Machine-learning estimates, not calculations

Q: What does ML-predicted r2SCAN+rVV10 give for tetragonal Ta2Ni (101) grown on orthorhombic CuSbS2 (001) (remark: this method failed a lab check: work of separation)?
A: The work of separation W_sep is 3.7 J m⁻².

Task: estimate the ML-predicted r2SCAN+rVV10 result for fcc Co (111) grown on rhombohedral Sb2Te2Se (0001) (remark: this method failed a lab check: work of separation).
Answer: work of separation W_sep 1.1 J m⁻²

Q: What does ML-predicted r2SCAN+rVV10 give for cubic SrMg (111) grown on NaCl-type TbTe (100)?
A: The work of separation W_sep is 0.9 J m⁻².

Q: What does ML-predicted r2SCAN+rVV10 give for tetragonal SnF4 (001) grown on cubic RbF (100)?
A: The work of separation W_sep is 0.2 J m⁻².

Task: estimate the ML-predicted r2SCAN+rVV10 result for tetragonal BaO2 (001) grown on chalcopyrite CaGeN2 (001).
Answer: work of separation W_sep 1 J m⁻²

Task: estimate the ML-predicted r2SCAN+rVV10 result for R-3m NaTmS2(10-14) on Fm-3m Li2S(110).
Answer: work of separation W_sep 0.7 J m⁻²

Q: What does ML-predicted r2SCAN+rVV10 give for cubic BeS (100) grown on rhombohedral NiTiO3 (10-11)?
A: The work of separation W_sep is 1.7 J m⁻².

Q: What does ML-predicted r2SCAN+rVV10 give for orthorhombic In4Te3 (010) grown on cubic C (111)?
A: The work of separation W_sep is 1.4 J m⁻².